| Formula | Symmetry | System | Functional | Remark | Result |
|---|---|---|---|---|---|
| Bi2TeS6 | P21/c, monoclinic | - | ML-DFT (r2SCAN) | - | average LO phonon energy 22.2 meV |
| HgIn14Se14 | R3, rhombohedral | - | ML-hybrid DFT (HSE06) | - | predicted minimum vertical band gap in the presence of SOC 1.17 eV |
| film of cubic TiN(100) on trigonal BaMg2Sb2(0001) | - | - | ML-r²SCAN+rVV10 | - | d_min (film–substrate) 2.14 angstrom |
| Sr2Ni2Ge2N | C2/m | - | ML-DFT (r2SCAN) | - | R(450 nm) 38.5 % |
| Zr3Zn3SiGe2 | I4/mmm | - | ML-DFT (r2SCAN) | - | Fermi-level density of states 0.334 per eV per atom |
| LaCuSe2 | P21/c, monoclinic | fluorine atom occupying a selenium lattice site | ML-hybrid DFT (HSE06) | further charges may be stable | transition level ε(0/+) measured down from the CBM 0.00 eV |
| Sr2NbHfO6 | I4/m, tetragonal | - | ML-r²SCAN+U | - | ω_max 793 cm-1 |
| Lu2Zr2O5Se2 | I4/mmm | - | an ML model of an independent-particle absorption spectrum (r²SCAN, shifted to HSE06's gap) | - | refractive-index anisotropy at 589 nm 0.028 |
| Bi2CuCoO6 | R3, rhombohedral | - | ML-r²SCAN+U and HSE06 | - | integrated molar absorption coefficient of the strongest IR band 2270 km/mol |
| Pb3ZrHf2O9 | Cm | Zr on Hf's site, in the growth that favours it most | ML-r²SCAN with HSE06 band edges | further charges may be stable | formation energy (charge 0, Fermi level at VBM) 0.05 eV |
| film of cubic LuPd(110) on fcc Au(111) | - | - | ML-r²SCAN+rVV10 | - | CPD -1.69 eV |
| Sr2MnSi2O7 | P-421m, tetragonal | - | ML-r²SCAN+U and HSE06 | - | highest piezoelectric d constant for shear deformation 2.87 pC/N |
| V(110) coating on MoC(10−11) | - | - | ML-r²SCAN+rVV10 | this method failed a lab check | effective work of adhesion min(W_sep, 2γ_metal) 4.96 J/m² |
| YSrIn | P63/mmc, hexagonal | - | ML-DFT (r2SCAN) | - | visible light transmittance of a 10 nm film 33.2 % |
| YMg2S3 | P-3m1, trigonal | - | ML-DFT (r2SCAN) | - | Fermi-level density of states 0.185 per eV per atom |
| Ba5Pt2Sn | I4/mcm, tetragonal | - | ML-DFT (r2SCAN) | - | R(550 nm) 41.8 % |